Approximate values from a learned model for known or invented materials.

Compound, Symmetry, Theory, Reflectance at 633 nm [%]
BaCu8Si2Te2Au, No. 165, ML-r2SCAN, 49.1
MgIn5Al, No. 156, ML-r2SCAN, 89.7